Calculated results with some random noise added

According to approximate hybrid DFT (HSE06), the Al-vacancy pair (Al_Hf–V_O) in orthorhombic hafnium(IV) oxide [Pca21] has a binding energy (positive if they attract) (Fermi level at the conduction band's bottom) of -0.53 eV.